Properties predicted by machine learning for possibly hypothetical materials:

With ML-r²SCAN, we obtain for Ti4V2In5 (P2/m, monoclinic) a Drude plasma frequency of 1.9 eV. With ML-r²SCAN, we obtain for TlGaSe2 (thallium gallium selenide) (Cc, monoclinic) a high-frequency dielectric constant of 7.8. With an ML model of a learned potential, we obtain for amorphous As oxynitride with 36% N a volumetric mass density of 4.0 g/cc. With ML-r2SCAN+U, we obtain for Ni5O6 (C2/m, monoclinic) (at T = 300 K) a lattice contribution to thermal conductivity in the isotopically pure limit of 12 W m-1 K-1. Calculations on NaNbO3 (Cmcm) with ML-r²SCAN yield a high-frequency dielectric constant ε_∞ (r2SCAN) of 5.0. With ML-r²SCAN, we obtain for HfSc2Cr8Sn (P3m1, trigonal) a B_0 of 79 GPa. Calculations on the FeCuZn2(021) surface (Pmmn, orthorhombic) with an ML model of the study of adsorption in HSE06+D4 (starting from r2SCAN's structures) yield an adsorption energy of hydrogen from HSE06 with the D4 dispersion correction of -0.6 eV. Calculations on Fm-3m LaP(100) on a F-43m InP(110) substrate with ML-r2SCAN+rVV10 with HSE06 band edges yield a valence band offset ΔE_v (positive if lower in InP) of 0.6 eV. With ML-r²SCAN, we obtain for crystalline Ti3TaC4/amorphous Al2O3 (remark: a learned potential made the glass) an unrelaxed W_sep of 1.1 J m⁻². With ML-r²SCAN, we obtain for the (101) surface of LuZn2 (Imma) a workfunction of 3.7 eV. Calculations on Mn6CoSn2O9 (Pbcm, orthorhombic) with ML-r2SCAN+U yield a B_0 of 104 GPa. With ML-r²SCAN, we obtain for Sr7Ca (P-6m2) a Drude plasma frequency of 2.0 eV. With ML-r²SCAN, we obtain for Sr3Lu2Zn7Ag3 (P-6c2, hexagonal) an E_f of -0.3 eV per atom. With ML-r2SCAN with HSE06 band edges, we obtain for Sc5Si3 on Si(111), with segregated Ca (remark: this method failed a lab check) an n-type Schottky barrier of 0.2 eV. Calculations on amorphous As57Y27Sc12La4 oxide with an ML model of a learned potential yield a volumetric mass density of 4.3 g/cc. With ML-r2SCAN+rVV10, we obtain for a Re(0001)/LaGaO3(120) (orthorhombic perovskite structure) stack (remark: this method failed a lab check) an interfacial cleavage energy of 1.7 J m⁻².